Rough figures, taken from calculations and perturbed at random

Vacancy-mediated fluorine diffusion in LaAlO3 [R-3c] (rhombohedral, on O's site, paired with a vacancy of O, charge +3) was studied in approximate r2SCAN (remark: The guest and the vacancy have formal charges of one sign, so they may repel, and be kept together only by the definition), where its migration barrier (in all three dimensions) equals 0.97 eV. Within approximate HSE06, the Al_Ge substitutional defect directly beside a single F interstitial in germanium is found to have a transition level above valence band (0/-2) of 0.17 eV. Within approximate HSE06, the Cl_C-P_C pair in 4H-SiC [P63mc] is found to have a defect-pair binding energy for Cl_C(-1) + P_C(+1) → Cl_C–P_C(0) of -0.51 eV. Within approximate HSE06, Sc substituting for Hf beside La replacing a Hf atom in monoclinic HfO2 (remark: the host may rearrange around La_Hf–Sc_Hf(+1); a lower state of La_Hf–Sc_Hf(+1) may be missing; the host may rearrange around La_Hf(+1)) is found to have a binding energy for La_Hf(+1) + Sc_Hf(0) → La_Hf–Sc_Hf(+1) of 2.01 eV.